Machine-learning estimates, not calculations

compound & space group & system & theory & result \\
\hline
monoclinic HfO2 & P21/c & La_Hf-O_i complex & ML-predicted HSE06 & binding energy of the -3 complex 0.17 eV \\
α-Al2O3 & - & Ga on Al's site next to W on Al's site & ML-estimated HSE06 & binding energy for all-neutral constituents -0.01 eV \\
tungstenite (WS2) & P63/mmc & complex of a Be atom occupying a W site and N in place of one S atom & ML-estimated HSE06 & binding energy (positive if they attract) (Fermi level at the valence band's top) 0.19 eV \\
hexagonal GaN & - & Te_N substitutional defect in the first coordination shell of Ba occupying one Ga site & surrogate HSE06 & equilibrium binding energy at the valence band's top 1.27 eV \\